orthorhombic barium titanium selenide Ba3TiSe5 [Pnma, #62] / ML-HSE06 / estimated band gap 2.18 eV
AlAs0.9375Sb0.0625/Al0.375Ga0.625As0.75P0.25 on InAs(110) / ML-HSE06 with spin–orbit coupling (remark: this method failed a lab check) / electron barrier from the first layer into the second -0.37 eV